Within ML-r2SCAN+rVV10, TlScS2 in P6_3/mmc, #194 is found to have a Tr(κ_L)/3 of the isotopically pure material at room temperature (BTE, r2SCAN functional) of 2.35 W m⁻¹ K⁻¹.

Within ML-r2SCAN+U, Ni2InAlO5 in Pmma (at 300 K) is found to have a lattice thermal conductivity without isotope scattering of 18.8 W m⁻¹ K⁻¹.

GeTeO3 in C2/m, #12 (for T = 300 K) was studied in ML-r2SCAN+rVV10, where its lattice thermal conductivity without isotope scattering equals 2.86 W m⁻¹ K⁻¹.

Within ML-r²SCAN, KSrAsO4·8H2O in I4_1md, #109 (for T = 300 K) is found to have a lattice thermal conductivity without isotope scattering of 1.51 W m⁻¹ K⁻¹.

Within ML-r2SCAN+rVV10, CsZn4P3 in P4/mmm, #123 (for T = 300 K) is found to have a lattice thermal conductivity without isotope scattering of 2.50 W m⁻¹ K⁻¹.

Within ML-r²SCAN, YSbO4 in Cmmm (temperature: 300) is found to have a Tr(κ_L)/3 of the isotopically pure material at room temperature (BTE, r2SCAN functional) of 22.8 W m⁻¹ K⁻¹.

Within ML-r2SCAN+rVV10, TlZn3Cd3GeP3Se12 in R3, #146 (temperature: 300) is found to have a Tr(κ_L)/3 of the isotopically pure material at room temperature (BTE, r2SCAN functional) of 0.39 W m⁻¹ K⁻¹.

CaYAsS in Pm, #6 was studied in ML-r²SCAN, where its Tr(κ_L)/3 of the isotopically pure material at room temperature (BTE, r2SCAN functional) equals 7.8 W m⁻¹ K⁻¹.

LaPSe4 in I4_1/acd, #142 (for T = 300 K) was studied in ML-r²SCAN, where its lattice thermal conductivity without isotope scattering equals 1.16 W m⁻¹ K⁻¹.

spinel ZnCr2Se4 (for T = 300 K) was studied in ML-r²SCAN, where its lattice thermal conductivity without isotope scattering equals 14.0 W m⁻¹ K⁻¹.

Within ML-r2SCAN+rVV10, BaSi3Te4 in Cmm2, #35 (temperature: 300) is found to have a Tr(κ_L)/3 of the isotopically pure material at room temperature (BTE, r2SCAN functional) of 0.76 W m⁻¹ K⁻¹.

HoMgAg2PtF15 in P4/mcc, #124 (for T = 300 K) was studied in ML-r²SCAN, where its lattice thermal conductivity without isotope scattering equals 1.76 W m⁻¹ K⁻¹.

Within ML-r2SCAN+U, CuTaO3 in P-1, #2 (for T = 300 K) is found to have a lattice thermal conductivity without isotope scattering of 2.79 W m⁻¹ K⁻¹.

Within ML-r2SCAN+rVV10, Zn3Cd4Hg8Te15 in I-4m2, #119 (for T = 300 K) is found to have a lattice thermal conductivity without isotope scattering of 0.54 W m⁻¹ K⁻¹.

Within ML-r2SCAN+rVV10, ZnGa4S7 in Pmn2_1, #31 (for T = 300 K) is found to have a lattice thermal conductivity without isotope scattering of 5.4 W m⁻¹ K⁻¹.

Within ML-r²SCAN, Sm2Ti2O5S2 in I4/mmm, #139 (for T = 300 K) is found to have a lattice thermal conductivity without isotope scattering of 6.0 W m⁻¹ K⁻¹.

Within ML-r2SCAN+U, Ni2As2O7 in P2_1/c, #14 (for T = 300 K) is found to have a lattice thermal conductivity without isotope scattering of 4.4 W m⁻¹ K⁻¹.

Y2NiHO6 in P21/c (at 300 K) was studied in ML-r2SCAN+U, where its lattice thermal conductivity without isotope scattering equals 6.5 W m⁻¹ K⁻¹.

Within ML-r²SCAN, CuBe2GaTe4 in I-42m, #121 (temperature: 300) is found to have a Tr(κ_L)/3 of the isotopically pure material at room temperature (BTE, r2SCAN functional) of 22.3 W m⁻¹ K⁻¹.

Within ML-r2SCAN+rVV10, B15TeH32C12 in I-4, #82 (temperature: 300) is found to have a Tr(κ_L)/3 of the isotopically pure material at room temperature (BTE, r2SCAN functional) of 1.84 W m⁻¹ K⁻¹.

Mg3N2 in R-3c, #167 (temperature: 300) was studied in ML-r²SCAN, where its Tr(κ_L)/3 of the isotopically pure material at room temperature (BTE, r2SCAN functional) equals 17.9 W m⁻¹ K⁻¹.

La2GdTe6Au3 in Pmmn (at 300 K) was studied in ML-r²SCAN, where its lattice thermal conductivity without isotope scattering equals 0.53 W m⁻¹ K⁻¹.

Within ML-r2SCAN+U, Ca4VSbAsIrO12 in P1, #1 (for T = 300 K) is found to have a lattice thermal conductivity without isotope scattering of 2.70 W m⁻¹ K⁻¹.

NiCl in P4_2/ncm, #138 (for T = 300 K) was studied in ML-r2SCAN+rVV10, where its lattice thermal conductivity without isotope scattering equals 5.5 W m⁻¹ K⁻¹.

Within ML-r2SCAN+rVV10, MgCd4Te5 in R3m (at 300 K) is found to have a lattice thermal conductivity without isotope scattering of 4.1 W m⁻¹ K⁻¹.

Within ML-r²SCAN, ScInTeO6 in P-31c (at 300 K) is found to have a lattice thermal conductivity without isotope scattering of 10.8 W m⁻¹ K⁻¹.

MgSrO3 in R-3, #148 (for T = 300 K) was studied in ML-r2SCAN+U, where its lattice thermal conductivity without isotope scattering equals 4.0 W m⁻¹ K⁻¹.

Within ML-r²SCAN, C14H10N2O2 in P-1, #2 (for T = 300 K) is found to have a lattice thermal conductivity without isotope scattering of 2.26 W m⁻¹ K⁻¹.

Within ML-r2SCAN+rVV10, BaHBr in P4/nmm (at 300 K) is found to have a lattice thermal conductivity without isotope scattering of 3.3 W m⁻¹ K⁻¹.

RbPbInTe3 in Cmcm (temperature: 300) was studied in ML-r2SCAN+rVV10, where its Tr(κ_L)/3 of the isotopically pure material at room temperature (BTE, r2SCAN functional) equals 0.54 W m⁻¹ K⁻¹.

Within ML-r2SCAN+rVV10, EuCuScSeS2 in Cmcm, #63 is found to have a Tr(κ_L)/3 of the isotopically pure material at room temperature (BTE, r2SCAN functional) of 3.3 W m⁻¹ K⁻¹.

BiMnO(NO4) in P-1, #2 (for T = 300 K) was studied in ML-r2SCAN+U, where its lattice thermal conductivity without isotope scattering equals 2.14 W m⁻¹ K⁻¹.